Learned estimates of DFT results for materials that may not exist:

| crystal | symmetry | case | theory | remark | result |
|---|---|---|---|---|---|
| La2Ru | Pnma | - | ML-r2SCAN+rVV10 | - | ΔE$_f$ -0.27 eV per atom |
| amorphous Se$_{28}$Te$_{26}$Sb$_{25}$As$_{21}$ | - | - | ML-r2SCAN+rVV10 | a learned potential made the glass | formation energy relative to the pure elements -0.03 eV per atom |
| Cd3Zr on amorphous Al2O3 with 4.5 O/nm² between them | - | - | ML-r2SCAN | a learned potential made the glass; this method failed a lab check | effective metal work function 4.34 eV |
| P3121 BaZnO2(0001) on I4/mmm K2HgO2(110) | - | - | ML-r2SCAN+rVV10 | this method failed a lab check | interfacial work of separation 0.87 J/m² |
| KCu(SO$_4$)F | No. 15 | - | ML-r2SCAN | - | electron effective mass m* 23.2 m_0 |
| YScO3 | Pnma | Zr on Sc's site, in the growth that favours it most | ML-r2SCAN with HSE06 band edges | further charges may be stable | formation energy with the Fermi level at midgap -1.14 eV |
| amorphous Ge33As21Si10Se36 | - | - | ML-r2SCAN+rVV10 | a learned potential made the glass | Young's modulus E 32.7 GPa |
| Zr2RhP | P21/m | (012) surface | ML-RPBE | - | DFT-RPBE adsorption energy E$_{ads}$ of O -2.06 eV |
| amorphous Ta$_2$O$_5$/B$_2$O$_3$-doped ZrO$_2$ (19.6 mol% Ta$_2$O$_5$ and 3.1 mol% B$_2$O$_3$) | - | - | ML-r2SCAN with HSE06's shift | a learned potential made the glass; this method failed a lab check | estimated Tauc-plot optical bandgap 4.86 eV |
| Fe$_3$Co$_2$PtW$_3$ | No. 115 | - | ML-r2SCAN | - | bulk modulus B$_0$ 244 GPa |
| LaGa2V2 | I4/mmm | (112) surface | ML-r2SCAN | - | γ$_{surf}$ 1.40 J/m² |
| ZnS$_{1-x}$Te$_x$ (x = 0.5)/ZnSe interface grown on In$_{0.6875}$Al$_{0.3125}$P(110) | - | - | ML-HSE06 with spin–orbit coupling | this method failed a lab check | ΔE$_c$ (ZnSe relative to ZnS$_{0.5}$Te$_{0.5}$) -0.41 eV |